Calculated results with some random noise added

Calculations on Caᵢ migration in rutile TiO₂ [P4₂/mnm] (doubly positive) with approximate DFT (r2SCAN) (remark: The test that the top is a first-order saddle didn't settle) yield a ΔE_m ([0 0 1] direction) of 1.24 eV.

With approximate DFT (r2SCAN), we obtain for Sbᵢ migration in bixbyite In₂O₃ [Ia-3] (triply positive) (remark: In r2SCAN a form with the displaced host atom further from the guest, or the host further rearranged, lies up to 0.4 eV below the lowest compact form) a migration energy (E_m) for three-dimensional transport of 1.62 eV.

Calculations on vanadium migration by the interstitial mechanism in InGaZnO4 [P2/m] (ordered crystalline, charge +2, unpaired electrons: 3) with approximate DFT (r2SCAN) (remark: In r2SCAN a form with the displaced host atom further from the guest, or the host further rearranged, lies up to 0.3 eV below the lowest compact form; At the lowest form or the saddle a carrier is only weakly bound, and spreads over much of the supercell) yield a ΔE_m ([0 1 0] direction) of 1.38 eV.

With approximate DFT (r2SCAN), we obtain for P migration by the interstitial mechanism in Al2O3 [C2/m] (θ-phase, charge +5) (remark: r2SCAN's barrier changed by +0.41 eV from the smaller supercell to the larger, so it may not be converged in the cell's size; In r2SCAN a form with the displaced host atom further from the guest, or the host further rearranged, lies up to 0.6 eV below the lowest compact form) a ΔE_m ([0 1 0] direction) of 3.22 eV.